Neural-network predictions for real and hypothetical materials (not calculations)

Crystal  Space group  Theory  Optical permittivity ε_opt
Na2TlPuCl6  F-43m  ML-HSE06 hybrid DFT  2.73
KB5O7(OH)2  P21/c  ML-HSE06 hybrid DFT  2.25